Calculated results with some random noise added

| formula | space group | case | method | remark | result |
|---|---|---|---|---|---|
| zinc-blende SiGe | F-43m | Ga on Si's site next to Ga on Si's site, an ordered alloy | approximate HSE06 | - | transition level above valence band (0/-1) -0.22 eV |
| elemental silicon-I | - | boron-iron pair (B<sub>Si</sub>–Fe<sub>i</sub>) | approximate HSE06 | - | binding energy (positive if they attract) (Fermi level at the conduction band's bottom) 0.02 eV |
| alpha-aluminium oxide | R-3c, #167 | carbon-hafnium pair (C<sub>Al</sub>–Hf<sub>Al</sub>) | approximate HSE06 | C_Al–Hf_Al(0) has rearranged away from the named sites | binding energy (positive if they attract) (between neutral defects) 3.96 eV |
| monoclinic hafnium dioxide | P2<sub>1</sub>/c, #14 | magnesium-scandium pair (Mg<sub>Hf</sub>–Sc<sub>Hf</sub>) | approximate HSE06 | - | transition level below conduction band (-1/-3) 4.29 eV |
| monoclinic zirconium oxide | P2<sub>1</sub>/c, #14 | carbon-vacancy pair (C<sub>O</sub>–V<sub>O</sub>) | approximate HSE06 | - | transition level below conduction band (-1/-2) 0.64 eV |
| beta-trisilicon tetranitride | P6<sub>3</sub>/m, #176 | aluminum-titanium pair (Al<sub>Si</sub>–Ti<sub>Si</sub>) | approximate HSE06 | - | binding energy (positive if they attract) (Al_Si(0) + Ti_Si(0) → Al_Si–Ti_Si(0)) 0.16 eV |
| zinc-blende gallium(III) antimonide | - | beryllium-vacancy pair (Be<sub>Ga</sub>–V<sub>Ga</sub>) | approximate HSE06 | - | transition level above valence band (-2/-3) 0.65 eV |
| HfSiO4 | I41/amd | B on Si's site next to a vacancy of O | approximate HSE06 | - | binding energy (positive if they attract) (B_Si(-1) + v_O(+2) → B_Si–v_O(+1)) 2.84 eV |
| c-boron nitride | - | beryllium-carbon pair (Be<sub>B</sub>–C<sub>N</sub>) | approximate HSE06 | - | binding energy (positive if they attract) (Be_B(-1) + C_N(0) → Be_B–C_N(-1)) 0.55 eV |
| beta-gallia | - | aluminum-vacancy pair (Al<sub>Ga</sub>–V<sub>Ga</sub>) | approximate HSE06 | Al_Ga–v_Ga can rearrange into a lower defect; v_Ga can rearrange into a lower defect | binding energy (positive if they attract) (Al_Ga(0) + v_Ga(0) → Al_Ga–v_Ga(0)) -0.39 eV |
| diamond-cubic germanium | - | Cu<sub>i</sub> migration, q=+1 | approximate r²SCAN | The lowest form's or the saddle's largest moves, in the smaller cell and then in HSE06, add up to over 0.8 Å, so HSE06's value is less sure | migration barrier (in all three dimensions) 0.08 eV |
| HfZrO4 | Pc | W on Hf's site next to interstitial O, an ordered alloy | approximate HSE06 | - | binding energy (positive if they attract) (between neutral defects) 3.04 eV |